Machine-learning estimates, not calculations

When a vacancy of Zr next to a vacancy of Zr in monoclinic ZrO2 is calculated with surrogate HSE06, the binding energy of the pair in charge state -2 is 1.49 eV. When Sr(i)(+2) in MgO (rock-salt) is calculated with estimated HSE06, the migration energy is 1.88 eV. We ran ML-predicted HSE06 on the first-neighbour pair formed by the Ge-on-Si substitution and a single Pt atom replacing Si in diamond cubic Si (remark: shallow levels aren't counted) and found that its thermodynamic 0/-1 level above the valence band is 0.93 eV. We ran estimated r2SCAN on Pd migration by the interstitial mechanism in Al2O3 (R-3c) (corundum, charge +3) and found that its hopping barrier for long-range diffusion is 3.21 eV. When Ca on Ga's site next to Y on Ga's site in alpha-GaN is calculated with ML-HSE06, the fixed-charge binding energy (q = +1) is 0.07 eV. We ran ML-HSE06 on a nearest-neighbor pair of antimony on the tin site and cadmium at a tin site in rutile SnO2 (remark: shallow levels aren't counted) and found that its 0/-1 level relative to the VBM is 0.88 eV. When Fe_i(+2) in HfO2 (P21/c) (monoclinic) is calculated with ML-predicted r2SCAN, the migration barrier is 3.24 eV. When La in place of one Ga atom next to a Li atom at an interstitial site in zinc-blende GaAs is calculated with ML-estimated HSE06, the binding energy for all-neutral constituents is 0.16 eV. We ran surrogate HSE06 on the nearest-neighbour configuration of As at a site normally held by Zn and Zr occupying one Zn site in cubic ZnS (remark: shallow levels aren't counted) and found that its (+3/+1) level measured from the valence band maximum is 1.24 eV. We ran ML-HSE06 on a single P atom replacing Si and one Be atom in place of a host Si atom on neighbouring sites in α-quartz SiO2 and found that its binding energy (positive if they attract) (Be_Si(0) + P_Si(+1) → Be_Si–P_Si(+1)) is 0.58 eV. We ran surrogate HSE06 on C occupying one Si site next to interstitial Li in beta-Si3N4 (P63/m) and found that its binding energy (positive if they attract) (C_Si(-1) + Li_i(+1) → C_Si–Li_i(0)) is 2.04 eV. We ran estimated HSE06 on Cu substituting for Hf next to the O vacancy in HfZrO4 (Pc) (an ordered alloy) (remark: shallow levels aren't counted) and found that its position of the -3/-4 level above the VBM is 5.5 eV. We ran estimated HSE06 on the Be_Ce-Mg_Ce pair in ceria (CeO2) and found that its binding energy (attraction positive) for Be_Ce(0) + Mg_Ce(0) → Be_Ce–Mg_Ce(0) is 1.24 eV. We ran surrogate HSE06 on Pt at a Si site next to a N_i interstitial in 4H-SiC (P63mc) and found that its complex binding energy, Pt_Si(-2) + N_i(-1) → Pt_Si–N_i(-3) is 0.35 eV. When the first-neighbour pair formed by Re at a site normally held by In and a single Cl atom replacing As in CuAu-I ordered InGaAs2 (an ordered alloy) is calculated with estimated HSE06, the binding energy (positive if they attract) (Cl_As(0) + Re_In(0) → Cl_As–Re_In(0)) is 0.67 eV. When a nearest-neighbor pair of interstitial N and Al at a Zn site in zincite (ZnO) is calculated with ML-HSE06, the energy released by the reaction Al_Zn(+1) + N_i(0) → Al_Zn–N_i(+1) is 0.23 eV.